Predictions of a model fitted to DFT for real and hypothetical materials.

ML-r2SCAN+rVV10 gives Cu2MgSiSe4(010) [Pmn21] deposited on CuInS2(110) [I-42d] (remark: this method failed a lab check) a work of separation of 0.5 J/m².

ML-r2SCAN+rVV10 predicts that GaN(100) [F-43m] deposited on BiInO3(110) [Pna21] (remark: this method failed a lab check) has a work of separation of 3.1 J/m².

ML-r2SCAN+rVV10 gives Ba2In2O5(100) [Ima2] deposited on Ti5Al2C3(0001) [R-3m] (remark: this method failed a lab check) a work of separation of 4.4 J/m².

ML-r2SCAN+rVV10 predicts that LaAlO3(10-14) [R-3c] deposited on Cu2ZnSnSe4(100) [I-4] (remark: this method failed a lab check) has a work of separation of 0.7 J/m².